Estimates, from a fitted model

# ML-estimated static permittivity; ML-estimated Debye temperature [K]; ML-estimated compression modulus [GPa]; ML-estimated band gap [eV]
CaCd3Ti4O12 is 150 536 190 3.12
Ca₄Lu₃O₁₀Yb is 18 420 130 4.13
As₂GeS₈Sr is 10 238 26 2.45
BaSrHoNbLa₀.₀₁₈O₆.₀₃₆ (Fm-3m) is 39 429 140 3.90
Fe₁₂GeO₂₀ (I23) is 20 555 190 2.31
CuO₇Si₂Sr₂ is 7.9 460 100 3.25
La1.104Sc0.096Sr2.7IrO7.35 is 19 360 120 1.15
SrBrI is 9 156 25 5.54
Li₃Ta₀.₉₅B₀.₀₇₆Nb₀.₀₅O₄.₁₁₅ is 15 488 90 4.72
Al₀.₇₅In₀.₂₅N is 10 693 180 3.98
SC6O6 is 3.2 237 11 3.88
Si3Bi2O9 is 9 388 56 4.75
HMn₂NaO₇Se₂ is 9 345 51 3.90
EuMn₃O₁₂Se₃ is 11 350 67 2.54
O₅PtSm₂Sr is 22 353 150 2.87
TmTiNbO6 is 25 481 160 3.60